Machine-learning estimates, not calculations

ML-predicted HSE06 run on beta-Si3N4 (P63/m), Li interstitial beside a Fe atom occupying a Si site (remark: shallow levels aren't counted) finished: charge transition level (-1/-3) below the conduction band minimum = 0.07 eV
estimated HSE06 hybrid DFT run on diamond cubic Si, substitutional vanadium impurity paired with a single vacancy (remark: shallow levels aren't counted) finished: trap depth Ec − Et (-/2-) = 0.06 eV